Rough figures, taken from calculations and perturbed at random

approximate HSE06 gives one Ga atom in place of a host Hf atom immediately neighbouring the Si-on-Hf substitution in HfZrO4 (Pc) (an ordered alloy) a 0/-1 transition level relative to the CBM (downward) of 4.48 eV.

approximate HSE06 gives C on O's site next to Y on Hf's site in monoclinic HfO2 (P21/c) a +3/+2 thermodynamic level below the CBM of 3.69 eV.

approximate HSE06 predicts that a complex of Cl on the S site and Cl on the S site in tungstenite (WS2) (P63/mmc) (remark: Cl_S–Cl_S(+2) has its parts in two layers) has an energy of the +2/+1 transition below the conduction band bottom of 0.51 eV.

approximate HSE06 predicts that the C_O-V_O pair in alpha-quartz SiO2 (remark: C_O–v_O(+2) has rearranged away from the named sites; the host may rearrange around C_O–v_O(+2); a lower state of C_O–v_O(+2) may be missing; C_O–v_O(+2) may not be converged; C_O–v_O(+1) has rearranged away from the named sites) has a CBM-referenced depth of ε(+2/+1) of 6.86 eV.